| Formula | Symmetry | System | Functional | Remark | Result |
|---|---|---|---|---|---|
| HfAs17Os2Rh35 | Immm | - | ML-r²SCAN | - | ω_p 2.41 eV |
| Ru2In9AlSr8 | P-3m1 | - | ML-r²SCAN | - | formation enthalpy -0.39 eV atom⁻¹ |
| U2Na2SiO8F2 | I41/amd | - | ML-r²SCAN | without LO-TO splitting | top zone-centre optical mode 1039 cm⁻¹ |
| Al2Mg21O24 | C2/m | - | ML-r2SCANh | - | estimated E_g 6.59 eV |
| VTa3Se8 | R-3m | - | ML-r2SCAN+rVV10 | - | ω_p 2.28 eV |
| MgSrS2 | Pmmn | - | ML-r2SCAN+rVV10 | - | valence-band hole effective mass 0.90 m0 |
| Be2P7Cl6 | Pnnm | - | ML-r2SCAN+rVV10 | - | formation enthalpy -0.86 eV atom⁻¹ |
| In5Sc3Te3S9 | P-1 | - | ML-HSE06 | - | estimated E_g 1.76 eV |
| LiLa3SiS7 | P63 | - | ML-r²SCAN | - | electronic part of the relative permittivity (ε_el) 6.13 |
| non-crystalline AlSiYOx (Al:Si:Y = 49:33:18) | - | - | an ML model of a learned potential | - | mass density (ρ) 3.12 g/cc |
| CaGeP2 | I-42d | phosphorus vacancy (V_P) | ML-DD-RSH-CAM | further charges may be stable | (0/-1) CTL above the VBM 0.87 eV |
| Ag2HgSnTeSe3 | Cm | - | ML-r2SCAN+rVV10 | without LO-TO splitting | top zone-centre optical mode 226 cm⁻¹ |